Estimates for ideal, clean interfaces

We ran ML-predicted r²SCAN+rVV10 on HfS3(001) (P21/m) deposited on TiNiSn(110) (F-43m) and found that its work of separation is 1.49 J/m². We ran ML-predicted r²SCAN+rVV10 on Ti3B4(001) (Immm) deposited on AuSn(0001) (P63/mmc) and found that its work of separation is 3.13 J/m².